Rough figures, taken from calculations and perturbed at random

We ran approximate HSE06 hybrid DFT on a W–H defect pair (W$_{\mathrm{Hf}}$–H$_{\mathrm{i}}$) in monoclinic hafnia and found that its binding energy (positive if they attract) (W_Hf(0) + H_i(+1) → W_Hf–H_i(+1)) is 0.28 eV.
When a boron–nitrogen divacancy (V$_{\mathrm{B}}$–V$_{\mathrm{N}}$) in c-boron nitride is calculated with approximate HSE06 hybrid DFT (remark: v_B(-3) may not be converged; v_N can rearrange into a lower defect), the binding energy (positive if they attract) (v_B(-3) + v_N(+1) → v_B–v_N(-2)) is 4.11 eV.
We ran approximate HSE06 hybrid DFT on a Hf–Hf defect pair (Hf$_{\mathrm{Al}}$–Hf$_{\mathrm{Al}}$) in theta-aluminum oxide (space group C2/m) and found that its binding energy (positive if they attract) (between neutral defects) is 0.97 eV.
We ran approximate HSE06 hybrid DFT on a C–In defect pair (C$_{\mathrm{Si}}$–In$_{\mathrm{Si}}$) in diamond cubic silicon and found that its binding energy (positive if they attract) (C_Si(0) + In_Si(-1) → C_Si–In_Si(-1)) is 0.75 eV.